# Predictions of a model fitted to DFT for possibly hypothetical materials

## AcSbO4 (P2_1/c), at 300 kelvin
ML-r2SCAN meta-GGA results
lattice contribution to thermal conductivity in the isotopically pure limit: 3.00 W/(m·K)

## Ba4Ca3MgHg2O10 (Cmc21), temperature: 300
ML-r2SCAN+rVV10 results
r2SCAN-BTE orientationally averaged lattice thermal conductivity at 300 K in the isotopically pure limit: 1.72 W/(m·K)